Calculated results with some random noise added

ZnTe, +1 state of mobile interstitial Mn, zinc-blende, unpaired electrons: 4 by approximate r2SCAN => hopping barrier for long-range diffusion (in all three dimensions) 0.58 eV
bulk 2H-MoS2, +1 state of Fe on interstitial sites, unpaired electrons: 3 by approximate HSE06 => long-range migration barrier (within the (0 0 1) plane) 0.74 eV
rutile TiO2, -2 state of W substituting Ti and migrating via a Ti vacancy by approximate HSE06 => diffusion barrier (along [0 0 1]) 2.74 eV
BN, B-site Be with an adjacent B vacancy with charge -4, zinc-blende by approximate r2SCAN (remark: The guest and the vacancy have formal charges of one sign, so they may repel, and be kept together only by the definition) => migration barrier (in all three dimensions) 3.57 eV
Pt in Fm-3m, He(i), fcc by approximate r2SCAN => migration enthalpy (in all three dimensions) 0.39 eV
Nb in Im-3m, Ge_Nb–V_Nb pair, bcc by approximate r2SCAN => long-range migration barrier (in all three dimensions) 0.85 eV
AlAs in F-43m, Sc hopping via vacancies, zinc-blende, on Al's site, paired with a vacancy of Al, charge -3 by approximate r2SCAN => migration barrier (in all three dimensions) 1.99 eV
Si2N2O in Cmc21, Ni interstitial carrying total charge 0, orthorhombic by approximate r2SCAN => diffusion barrier (along [0 0 1]) 0.19 eV